Machine-learning estimates, not calculations

Fd-3m YPt2(110) on Fm-3m Na2O(110) | surrogate r²SCAN+rVV10 (remark: this method failed a lab check: work of separation) | work of separation (WoS) 1.96 J/m^2
tetragonal HfH<sub>2</sub>(112) covered by cubic YB<sub>6</sub>(110) | surrogate r²SCAN+rVV10 | work of separation (WoS) 2.81 J/m^2
orthorhombic ThS<sub>2</sub>(100) covered by sodalite-type Ca<sub>4</sub>Al<sub>6</sub>O<sub>13</sub>(100) | surrogate r²SCAN+rVV10 | work of separation (WoS) 0.93 J/m^2
β-Mo<sub>2</sub>N(001) covered by pyrite-type CuS<sub>2</sub>(100) | surrogate r²SCAN+rVV10 | work of separation (WoS) 2.73 J/m^2
hexagonal Dy(10-10) covered by orthorhombic SrSn(111) | surrogate r²SCAN+rVV10 | work of separation (WoS) 1.37 J/m^2
zircon-type ScPO<sub>4</sub>(100) with a CuPd(110) overlayer | surrogate r²SCAN+rVV10 (remark: this method failed a lab check: a work of adhesion's change between two substrates) | interfacial cleavage energy 0.77 J/m^2
tetragonal HgCdTe<sub>2</sub>(100) [zincblende (110)] covered by bcc W(110) | surrogate r²SCAN+rVV10 (remark: this method failed a lab check: work of separation) | work of separation (WoS) 2.13 J/m^2
orthorhombic BaZnF<sub>4</sub>(110) covered by tetragonal Sr<sub>2</sub>ZnN<sub>2</sub>(001) | surrogate r²SCAN+rVV10 | work of separation (WoS) 1.06 J/m^2